{"compound": "YIr₂Cu (112)", "space_group": "I4/mmm", "method": "an ML model of the study of adsorption in HSE06+D4 (starting from r2SCAN's structures)", "ΔE_H* (HSE06+D4) [eV]": -1.1}